Compound & Symmetry & Case & Method & Remark & Result \\
\hline
Ta4SiSe3 & P63/mmc & - & ML-DFT-r2SCAN & - & G 55 GPa \\
Sc4GaGeN & Cmcm & (010) surface & ML-RPBE & - & DFT-RPBE adsorption energy E$_{ads}$ of H 0.0 eV \\
MnAl$_{8}$Ni$_{4}$Ge$_{4}$ & P-3 & - & ML-DFT-r2SCAN & - & intrinsic resistivity at 300 K 24 μΩ cm \\
ruthenium aluminide (110) (Pm-3m)/beryllium telluride (110) (F-43m) interface & - & - & ML-r2SCAN+rVV10 with HSE06 band edges & this method failed a lab check & n-type Schottky barrier height 1.3 eV \\
C$_{12}$H$_{30}$Cl$_{3}$CoN$_{6}$ & R-3 & - & ML-r2SCAN+rVV10 & - & G 6 GPa \\
Co$_{19}$Fe$_{43}$Ag$_{27}$C$_{11}$ amorphous alloy & - & - & ML-DFT-r2SCAN & a learned potential made the glass & dens. 8.4 g cm⁻³ \\
film of rubidium chloride (110) (Fm-3m) on calcium zirconate (010) (Pnma), lattice match 2 & - & - & ML-r2SCAN+rVV10 & this method failed a lab check & work of separation W$_{sep}$ 0.7 J/m² \\
P4/nmm WO3(001) on P21/m PbTi3O7(100) & - & - & ML-r2SCAN+rVV10 with HSE06 band edges & - & valence-band offset (film minus the substrate) -1.9 eV \\
BaYCuTe$_{3}$ & Cmcm & H$_{i}$ defect & ML-r2SCAN+rVV10 with HSE06 band edges & further charges may be stable & (+/0) thermodynamic transition level above the valence band edge 0.6 eV \\
pentatungsten trisilicide/β-Ga$_{2}$O$_{3}$(100) metal-semiconductor junction & - & - & ML-r2SCAN with HSE06 band edges & this method failed a lab check & n-type Schottky barrier height 0.5 eV \\
In2SnSe & I-42d & Zn on In's site & ML-r2SCAN+rVV10 with HSE06 band edges & further charges may be stable & (+/0) thermodynamic transition level above the valence band edge 0.0 eV \\
crystalline Hf$_{3}$Ta/amorphous alumina, with 2 O/nm² at the interface & - & - & ML-DFT-r2SCAN & a learned potential made the glass & unrelaxed work of separation 3.4 J/m² \\